Neural-network predictions for known or invented materials (not calculations):

Ir5AuGa4 (P4/mmm)
functional: ML-r²SCAN
Drude plasma frequency: 4.9 eV

Os4Zn13 (C2/m), (100) surface
functional: ML-r²SCAN
workfunction: 4.3 eV